# Estimates from a network trained on simulations for real and hypothetical materials (not simulated directly)

We ran ML-r2SCAN meta-GGA on Pd18Bi3Y7La3Ca2 in R3 and found that its estimated electronic band gap is 0.00 eV.
When Nb4CoSe8 in P63/mmc is calculated with ML-r2SCAN meta-GGA, the estimated electronic band gap is 0.00 eV.
We ran ML-r2SCAN+U on Rb3PuO4(OH)2·H2O in P21/c and found that its estimated electronic band gap is 2.43 eV.
We ran ML-r2SCAN meta-GGA on RhErGe in P-62m (remark: 4f levels left out) and found that its estimated electronic band gap is 0.00 eV.